Machine-learning estimates, not calculations

cubic strontium sulfide (100)/cubic hafnium oxide (111) was studied in ML-estimated r2SCAN+rVV10, where its work of separation equals 0.61 J/m².

cubic indium monotelluride (100)/trigonal platinum diselenide (0001) was studied in ML-estimated r2SCAN+rVV10, where its work of separation equals 0.43 J/m².

cubic thorium dioxide (110)/tetragonal strontium orthotitanate (001) was studied in ML-estimated r2SCAN+rVV10, where its work of separation equals 1.53 J/m².

tetragonal ruthenium dioxide (100)/rhombohedral strontium cyanamide (01-12) was studied in ML-estimated r2SCAN+rVV10 (remark: this method failed a lab check: work of separation), where its work of separation equals 0.93 J/m².

Within ML-estimated r2SCAN+rVV10, cubic cobalt monosilicide (111)/trigonal platinum diselenide (0001) is found to have a work of separation of 2.18 J/m².

Within ML-estimated r2SCAN+rVV10, cubic lead (100)/cubic strontium titanate (100) (remark: this method failed a lab check: work of separation) is found to have a work of separation of 0.57 J/m².

titanium (0001) on top of potassium magnesium fluoride (110) was studied in ML-estimated r2SCAN+rVV10 (remark: this method failed a lab check: a work of adhesion's change between two substrates), where its work of separation equals 1.02 J/m².

rhombohedral molybdenum diboride (10-14)/tetragonal OsAl2 (001) was studied in ML-estimated r2SCAN+rVV10 (remark: this method failed a lab check: work of separation), where its work of separation equals 3.23 J/m².

Within ML-estimated r2SCAN+rVV10, tetragonal indium (001)/orthorhombic platinum digermanide (110) is found to have a work of separation of 1.29 J/m².

Within ML-estimated r2SCAN+rVV10, Cmcm YSi(010) on P-3m1 SrMg2As2(0001) (remark: this method failed a lab check: work of separation) is found to have a work of separation of 1.41 J/m².

Within ML-estimated r2SCAN+rVV10, cubic holmium arsenide (100)/hexagonal LaCu2 (10-11) is found to have a work of separation of 1.62 J/m².

Within ML-estimated r2SCAN+rVV10, P4/mmm TiAl(110) on Cmcm Pd3Te2(021) is found to have a work of separation of 3.08 J/m².

cubic barium fluoride (110)/cubic potassium oxide (110) was studied in ML-estimated r2SCAN+rVV10, where its work of separation equals 1.09 J/m².

Fd-3m ZrW2(111) on Fm-3m YH2(111) was studied in ML-estimated r2SCAN+rVV10, where its work of separation equals 2.59 J/m².

orthorhombic palladium monogermanide (101)/cubic platinum (111) was studied in ML-estimated r2SCAN+rVV10, where its work of separation equals 3.57 J/m².

I4/mmm TiGa3(001) on R-3m NaHF2(01-12) was studied in ML-estimated r2SCAN+rVV10 (remark: this method failed a lab check: work of separation), where its work of separation equals 0.62 J/m².